Machine-learning estimates, not calculations

cubic Ir (111)/tetragonal CuInSe$_{2}$ (101) by ML-r2SCAN+rVV10 (remark: this method failed a lab check: work of separation) → interfacial work of separation 1.9 J m-2
orthorhombic ThSe$_{2}$ (101)/orthorhombic GeSe (100) by ML-r2SCAN+rVV10 → interfacial work of separation 0.3 J m-2
Tl (0001)/C-ended Ti$_{3}$AlC (001) interface by ML-r2SCAN+rVV10 (remark: this method has passed no lab check, and failed one on pairs that react) → interfacial work of separation 1.5 J m-2
orthorhombic Ca$_{2}$Si (001)/orthorhombic RuP$_{2}$ (010) by ML-r2SCAN+rVV10 → interfacial work of separation 1.7 J m-2
orthorhombic FeAl$_{3}$Si$_{2}$ (110)/bcc Li (110) by ML-r2SCAN+rVV10 → interfacial work of separation 1.8 J m-2
rhombohedral SrNiF$_{6}$ (11-20)/cubic BeS (111)B by ML-r2SCAN+rVV10 → interfacial work of separation 1.4 J m-2
rhombohedral BiFeO$_{3}$ (11-20)/cubic Li$_{2}$Te (110) by ML-r2SCAN+rVV10 → interfacial work of separation 1 J m-2
orthorhombic YSi (001)/cubic YPd$_{3}$ (110) by ML-r2SCAN+rVV10 → interfacial work of separation 3.4 J m-2